Learned estimates of DFT results for real and hypothetical materials (not calculations):

ML-HSE gives BaSrCdSbP in Cmc21 an estimated band gap of 1.04 eV. ML-HSE gives Mn3GeO8 in P63mc, hexagonal an estimated band gap of 3.17 eV. ML-HSE gives Ni3V5Te8 in Pm, monoclinic an estimated band gap of 0.00 eV. ML-HSE predicts that Ba4Ti3Si3Mo4O24 in C2/c has an estimated band gap of 1.33 eV. ML-HSE predicts that Ca2TaWO6 in R3, rhombohedral has an estimated band gap of 1.95 eV. ML-HSE gives Sr3(PO4)2 in P2/c, monoclinic an estimated band gap of 7.08 eV. ML-HSE gives PtGeO4 in P2/m, monoclinic an estimated band gap of 2.01 eV. ML-HSE predicts that NaY21Al9As6Se7 in C2, monoclinic has an estimated band gap of 0.00 eV.